Task: estimate the ML-r²SCAN result for Ag2SrS2 (space group I41/amd).
Answer: hole density of states mass 1.82 m_e

Q: What does ML-r²SCAN give for AlMgKH6 (space group Imma)?
A: The hole density of states mass is 1.92 m_e.

Task: estimate the ML-r²SCAN result for Ga2GeO5 (space group Pnma).
Answer: hole density of states mass 8.9 m_e

Task: estimate the ML-r²SCAN+rVV10 result for Ge10H13CuN3O6 (space group P-1).
Answer: hole density of states mass 7.1 m_e